crystal & theory & remark & density [g/cm³] \\
\hline
amorphous Ta78P14Co8 & ML-DFT (r2SCAN) & a learned potential made the glass & 14.96 \\
amorphous Ni54P35Cu11 & ML-DFT (r2SCAN) & a learned potential made the glass & 6.89 \\
Fe$_{57}$Mo$_{23}$Co$_{11}$B$_{9}$ amorphous alloy & ML-DFT (r2SCAN) & a learned potential made the glass & 8.38 \\
amorphous 72.9La$_{2}$O$_{3}$-14Al$_{2}$O$_{3}$-7.5TiO$_{2}$-5.6ZrO$_{2}$ (mol%) & ML-r2SCAN+rVV10 & a learned potential made the glass & 5.83 \\
amorphous 86ZrO$_{2}$-14SiO$_{2}$ (mol%) & ML-r2SCAN+rVV10 & a learned potential made the glass & 5.09 \\
amorphous 51Ga$_{2}$O$_{3}$-31Nb$_{2}$O$_{5}$-18Al$_{2}$O$_{3}$ (mol%) & ML-r2SCAN+rVV10 & a learned potential made the glass & 4.58 \\
amorphous 59.2SiO$_{2}$-18.3B$_{2}$O$_{3}$-22.5BaO (mol%) & ML-r2SCAN+rVV10 & a learned potential made the glass & 3.00 \\
a-As$_{41}$Sb$_{30}$Te$_{29}$ & ML-r2SCAN+rVV10 & a learned potential made the glass & 5.65 \\